Estimates, from a fitted model

Table. ML-estimated thermal conductivity κ [W/(m K)].
Gd2.99Pb0.01Sc5O12: 3.53
Na0.95Li0.05F: 9.7
BiKTe2: 0.78
CdIr6P4: 13.9
As10Cd9CoGa3: 2.04
Co5Nd3O12: 5.2
C9CeS23V3: 2.17
LiY0.8Lu0.2F4: 4.51
Zn0.93Be0.07Se: 6.4
Ba0.69Sr0.31F2: 3.11
Mg0.999Y0.001MoO4: 2.71
Cs9NdGeCl6O5: 0.434
La0.69Ca0.31CoO3: 3.28
Ni0.3Co2.7C: 8.7
CoNbP: 11.4
CuCr0.54Sn1.46S4: 1.08